Output of a DFT surrogate (not calculations).

| Crystal | Symmetry | System | Functional | Remark | Result |
|---|---|---|---|---|---|
| (011)-oriented orthorhombic Zr7TiSn8O32 surface | Fmmm, no. 69 | - | ML-DFT-r2SCAN | - | surface energy 1.32 J/m² |
| (010)-oriented monoclinic BaWO3F2 surface | P21/c, no. 14 | - | ML-DFT-r2SCAN | - | ionization potential 7.36 eV |
| tetragonal Pt12Si5 | I4/m, no. 87 | - | ML-DFT-r2SCAN | - | shear modulus 44.8 GPa |
| YAu on In2AsP(110) | - | - | ML-DFT-r2SCAN | - | interface energy -0.68 J/m² |
| monoclinic Bi2CoIrSe2 | P21, no. 4 | - | ML-DD-RSH-CAM with spin-orbit coupling | - | predicted band gap 0.63 eV |
| monoclinic Na3USn2Se6 | C2/m, no. 12 | - | ML-r2SCAN+rVV10 | - | predicted band gap 0.60 eV |
| amorphous Sr0.64Al0.29Ta0.07O1.25 | - | - | ML-DFT-r2SCAN | a learned potential made the glass | predicted gap with tail states 3.53 eV |
| orthorhombic Tm3Ir3Sn8 | Immm, no. 71 | - | ML-DFT-r2SCAN | - | energy of formation -0.49 eV per atom |
| InAsP (P content 37.5%)/Ge grown on InP(110) | - | - | ML-HSE06+SOC | this method failed a lab check | electron barrier from the first layer into the second -0.12 eV |
| orthorhombic Na4Mg2GeTe5 | Imma, no. 74 | temperature: 300 | ML-DFT-r2SCAN | - | mean lattice thermal conductivity with one isotope of each element at 300 K by the Boltzmann equation in r2SCAN 0.65 W/(m K) |
| AuSn(10-11)/YVO4(100) contact | - | - | ML-r2SCAN+rVV10 with HSE06 band edges | this method failed a lab check | electron barrier 0.42 eV |
| monoclinic MgFeF5 | P21/c, no. 14 | - | ML-r2SCAN+U | - | hole mass 17.2 m_e |
| In0.625Al0.375As0.5Sb0.5/AlGaSb (Al content 37.5%) grown on InAs(001) | - | - | ML-HSE06+SOC | this method failed a lab check | electron barrier from the first layer into the second 0.52 eV |
| hexagonal Nb2FeGa3 | P63/mmc, no. 194 | - | ML-DFT-r2SCAN | - | energy of formation -0.32 eV per atom |
| (10-10)-oriented hexagonal YTiRe3Os surface | P63mc, no. 186 | - | ML-DFT-r2SCAN | - | work function 3.45 eV |
| amorphous silicon magnesium titanium oxynitride (Mg/(Si+Mg+Ti) = 0.28, Ti/(Si+Mg+Ti) = 0.22, N/(N+O) = 0.06) | - | - | ML-DFT-r2SCAN | a learned potential made the glass | predicted gap with tail states 2.74 eV |
| tetragonal Mg3PN | I4/mcm, no. 140 | neutral Vac_N, N-rich | ML-DFT-r2SCAN | - | defect formation energy 4.44 eV |
| Rh2VNi | Fm-3m | - | ML-DFT-r2SCAN | - | shear modulus 109 GPa |
| As2Te3(001)/CuBS2(101) interface, fit 3 | - | - | ML-r2SCAN+rVV10 | this method failed a lab check | work of separation 0.63 J/m² |
| solid solution of magnesium in aluminum at a temperature of 900 K | - | - | ML-DFT-r2SCAN | - | free energy of segregation to grain boundaries -0.31 eV |
| monoclinic BiIn3S4 | Cc, no. 9 | H_i, in the growth that favours it most | ML-r2SCAN+rVV10 with HSE06 band edges | further charges may be stable | formation energy with Fermi level in mid gap 0.51 eV |
| orthorhombic Ba3AlO4Br | Pnma, no. 62 | at 300 K | ML-r2SCAN+rVV10 | - | isotopically pure lattice thermal conductivity 1.18 W/(m K) |
| (114)-oriented tetragonal Cd3Sb2 surface | I41/acd, no. 142 | - | ML-DFT-r2SCAN | - | surface energy 0.34 J/m² |
| CaB4O7 | Pmn21 | at 300 K | ML-DFT-r2SCAN | - | isotopically pure lattice thermal conductivity 9.2 W/(m K) |
| Al6FeSi18B7 | R-3m | - | ML-DFT-r2SCAN | - | shear modulus 86 GPa |
| (211)-oriented cubic ordered Zn0.5Cd0.5Ga surface | Fm-3m, no. 225 | - | ML-DFT-r2SCAN | - | surface energy 0.43 J/m² |
| monoclinic Sr15Y3Ga3Se19 | C2/m, no. 12 | - | ML-r2SCAN+rVV10 | - | shear modulus 29.1 GPa |
| Hf2Pd–AlGaAs2(001) interface | - | - | ML-DFT-r2SCAN | - | interface energy 0.37 J/m² |
| Y4Ir3Zn | Pmmm | (011) surface | ML-DFT-r2SCAN | - | surface energy 1.41 J/m² |
| monoclinic OsSi15C16 | Cm, no. 8 | - | ML-DFT-r2SCAN | - | energy of formation -0.13 eV per atom |
| VCoSi–α-Ga2O3(0001) interface | - | - | ML-r2SCAN with HSE06 band edges | this method failed a lab check | electron barrier 0.52 eV |
| triclinic C18H14N4O6Zn | P-1, no. 2 | - | ML-DFT-r2SCAN | - | electronic permittivity 3.01 |